Properties predicted by machine learning for possibly hypothetical materials

When S2SnSr (space group Pnma) is calculated with ML-r2SCAN+rVV10, the hole mass is 0.67 m_e.
When the interface of Al0.75Ga0.25Sb with In0.75Al0.25P, (001) orientation, at the in-plane lattice constant of InP is calculated with ML-HSE06 + SOC (remark: this method failed a lab check), the electron barrier from the first layer into the second is -0.26 eV.